Learned estimates of DFT results for materials that may not exist (not calculations).

Be2Sn2As3P (C2), Ga on Be's site, in the growth that favours it most / ML-r²SCAN with HSE06 band edges (remark: further charges may be stable) / defect formation energy with E_F halfway between the VBM and CBM 0.43 eV